Estimates, from a fitted model

# ML-estimated band gap [eV]; ML-estimated thermal conductivity k [W/(m K)]
ZrGeTe$_{3}$ (No. 62): 0.45 1.22
CsSmZn$_{0.7}$Cd$_{0.3}$Te$_{3}$: 1.7 0.66
BiTi$_{2}$LiO$_{6}$: 3.3 1.75
YNaCsP$_{2}$Se$_{10}$: 2.2 0.65
SrLaAg$_{0.7}$Li$_{0.3}$Te$_{3}$: 1.5 0.74
C3H9Cl0.75Br0.25Si: 6.9 2.50
N3NaO13V2: 2.7 1.63
CrNaKH$_{2}$O$_{5}$: 2.8 1.58
NbCoCa$_{2}$O$_{6}$: 1.8 2.65
SbSe4Hg3Cl (P63mc): 2.0 0.339
Sn$_{2}$InKSe$_{6}$: 1.8 0.84
EuHoV₂Se₈: 0.70 1.20
ordered PtSe$_{0.5}$S$_{1.5}$: 0.9 23.1
Cd$_{0.2525}$Zn$_{0.7575}$NaSb: 0.48 1.04
KTi₀.₅Hf₀.₅AsO₅: 3.4 1.94
La$_{0.25}$MnAsGd$_{0.75}$O: 0.9 3.56